Surrogate-model predictions for materials that may not exist (not calculations):

crystal	space group	theory	surface energy [J/m²]
Ba$_3$InTe$_4$Cl(110)	I4/mcm	ML-r2SCAN+rVV10	0.49